Provenance: each value below was estimated by a machine-learned model emulating the named method, and none was calculated or measured. Some random noise has been added.

Evaluating the segregation energy per dopant atom for a single tungsten interstitial placed at the Pt2Sn3-on-Si(100) interface (remark: an idealized interface) with ML-DFT-r2SCAN gives -2.1 eV.
Checked the ML-DFT-r2SCAN segregation energy (dopant energy at the best interface site minus that inside the semiconductor) for a substitutional bismuth atom at an interface site in the Zr2Si (relaxed from COD 2310931)/SiGe(110) stack (remark: an idealized interface) and got -1.6 eV.
Our ML-DFT-r2SCAN estimate of the interface segregation energy for nitrogen on the Ge sublattice at the Yb3Ge5/Ge(100) interface (remark: an idealized interface) is -2.0 eV.
ML-DFT-r2SCAN segregation energy (minimum dopant energy over interface sites minus its energy within the semiconductor) for the Se_Ge substitutional defect at the Ge(100) face beneath a layer of ZrSi (FeB type) (remark: an idealized interface): -2.26 eV.
